Machine-learning estimates for possibly hypothetical materials (not first-principles results)

## Si (silicon) in Fd-3m, Al_Si defect
ML-r2SCAN with HSE06 band edges results
remark: further charges may be stable
acceptor level (0/-) above Ev: 0.1 eV

## HfF4 (hafnium tetrafluoride) in P21/c, F_i defect
ML-HSE results
remark: further charges may be stable
acceptor level (0/-) above Ev: 2.4 eV

## CaB4S7 in Pmn21, N_S defect
ML-r2SCAN with HSE06 band edges results
remark: further charges may be stable
acceptor level (0/-) above Ev: 0.5 eV

## P4SeN6 in Pnnm, N on Se's site
ML-HSE results
remark: further charges may be stable
acceptor level (0/-) above Ev: 0.9 eV

## Ba2InO3F in P4/nmm, V_F defect
ML-HSE results
remark: further charges may be stable
acceptor level (0/-) above Ev: 3.3 eV

## K2PbNpSe4 in P2/m, Np_Se defect
ML-HSE results
remark: further charges may be stable
acceptor level (0/-) above Ev: 1.2 eV

## chalcopyrite CuBS2, V_S defect
ML-HSE results
remark: further charges may be stable
acceptor level (0/-) above Ev: 1.6 eV

## Ag2GeS3 in Cmc21, Ga_Ge defect
ML-r2SCAN with HSE06 band edges results
remark: further charges may be stable
acceptor level (0/-) above Ev: 0.2 eV

## Na3Co3Se4S2 in R3m, As_S defect
ML-r2SCAN+rVV10 with HSE06 band edges results
remark: further charges may be stable
acceptor level (0/-) above Ev: 0.7 eV

## PbCu2GeS4 in P3121, V_Cu defect
ML-DD-RSH-CAM results
remark: further charges may be stable
acceptor level (0/-) above Ev: 0.1 eV

## La4Te3W3O24 in P4mm, interstitial O
ML-HSE results
remark: further charges may be stable
acceptor level (0/-) above Ev: 2.2 eV

## Y2SiO5 (yttrium orthosilicate) in P-1, Y_Si defect
ML-r2SCAN with HSE06 band edges results
remark: further charges may be stable
acceptor level (0/-) above Ev: 1.4 eV

## Ag3PSe4 in Pmn21, V_Ag defect
ML-HSE results
remark: further charges may be stable
acceptor level (0/-) above Ev: 0.1 eV

## Sc4Al2O9 in P21/c, V_Al defect
ML-HSE results
remark: further charges may be stable
acceptor level (0/-) above Ev: 1.9 eV

## La2Ti2O7 (lanthanum dititanate) in C2/m, O_i defect
ML-r2SCAN with HSE06 band edges results
remark: further charges may be stable
acceptor level (0/-) above Ev: 2.4 eV

## m-lanthanum vanadate, Si_V defect
ML-HSE results
remark: further charges may be stable
acceptor level (0/-) above Ev: 1.0 eV

## Si2(CN2)N2 in Aea2, interstitial N
ML-HSE results
remark: further charges may be stable
acceptor level (0/-) above Ev: 2.5 eV

## Sc3InS6 in R3, Cr_Sc defect
ML-HSE results
remark: further charges may be stable
acceptor level (0/-) above Ev: 2.0 eV

## Ag2SnTeSe2 in Cmc21, V_Ag defect
ML-DD-RSH-CAM results
remark: further charges may be stable
acceptor level (0/-) above Ev: 0.0 eV

## Sr3(PO4)2 (strontium phosphate) in R-3m, V_Sr defect
ML-HSE results
remark: further charges may be stable
acceptor level (0/-) above Ev: 0.7 eV

## K2Li2Mg3Sc6O14 in P-3c1, Mg on Sc's site
ML-r2SCAN with HSE06 band edges results
remark: further charges may be stable
acceptor level (0/-) above Ev: 1.1 eV

## LiIn4P3Te2 in I-4m2, V_P defect
ML-r2SCAN with HSE06 band edges results
remark: further charges may be stable
acceptor level (0/-) above Ev: 0.9 eV

## Pb2BiAuS4 in Cm, Bi_S defect
ML-r2SCAN+rVV10 with HSE06 band edges results
remark: further charges may be stable
acceptor level (0/-) above Ev: 0.3 eV

## ScGeH3CO3 in R-3, O_i defect
ML-r2SCAN with HSE06 band edges results
remark: further charges may be stable
acceptor level (0/-) above Ev: 3.0 eV

## Ca4Ta2O9 in P21/c, Li_Ca defect
ML-DD-RSH-CAM results
remark: further charges may be stable
acceptor level (0/-) above Ev: 2.1 eV

## Na2O2 (sodium peroxide) in C2/m, V_O defect
ML-r2SCAN with HSE06 band edges results
remark: further charges may be stable
acceptor level (0/-) above Ev: 2.7 eV

## ordered Ti0.25Zr0.75O2 in P1, Co_Ti defect
ML-HSE results
remark: further charges may be stable
acceptor level (0/-) above Ev: 1.1 eV

## AgGaTe2 (silver gallium telluride) in I-42d, Te_Ga defect
ML-HSE results
remark: further charges may be stable
acceptor level (0/-) above Ev: 0.7 eV

## Ag2BeSiSe4 in I-4, Li on Be's site
ML-HSE results
remark: further charges may be stable
acceptor level (0/-) above Ev: 0.1 eV

## Sc2GaF9 in P-3m1, V_F defect
ML-DD-RSH-CAM results
remark: further charges may be stable
acceptor level (0/-) above Ev: 9.3 eV

## Mg3Al14O24 in Cm, N_O defect
ML-r2SCAN with HSE06 band edges results
remark: further charges may be stable
acceptor level (0/-) above Ev: 1.8 eV

## YB3O6 (yttrium metaborate) in Ibam, Si_B defect
ML-r2SCAN with HSE06 band edges results
remark: further charges may be stable
acceptor level (0/-) above Ev: 4.7 eV